Estimates for ideal, clean interfaces

formula	theory	remark	work of separation [J/m²]
Fd3̄m LiGa(100) grown on P4₂/mnm CoGa₃(001)	ML-r2SCAN+rVV10	-	2.41
Pm3̄n V₃Sn(110) grown on Pnma LaYO₃(001)	ML-r2SCAN+rVV10	this method failed a lab check: work of separation	2.4
I4̄2d CuAlS₂(110) grown on Pm3̄m CsAu(110)	ML-r2SCAN+rVV10	-	0.79
P6/mmm AlB2(10-12) on Pm-3m VIr3(100)	ML-r2SCAN+rVV10	-	4.85
P6₃/mmc Zr₃Al₃C₅(0001) grown on Im3̄m Na(111)	ML-r2SCAN+rVV10	-	1.36
Fm3̄m Ag(100) grown on Cmcm YGe(111)	ML-r2SCAN+rVV10	-	1.78
I4/mmm Gd₂BiO₂(101) grown on Pm3̄m TmMg(100)	ML-r2SCAN+rVV10	-	2.42
Cmcm TaB(001) on Fm-3m Al(111)	ML-r2SCAN+rVV10	-	3.41
I4̄2d CuGaS₂(110) grown on Fd3̄m La₂Zr₂O₇(110)	ML-r2SCAN+rVV10	-	0.8
Fm3̄m NdTe(100) grown on Pnnm In₄Se₃(010)	ML-r2SCAN+rVV10	this method failed a lab check: work of separation	0.4
Al(001)/MnP-type PtSi(111) interface	ML-r2SCAN+rVV10	this method has passed no lab check, and failed one on pairs that react	2.57
P4/mcc NbTe₄(100) grown on P4₁32 Mo₃Al₂C(110)	ML-r2SCAN+rVV10	-	1.55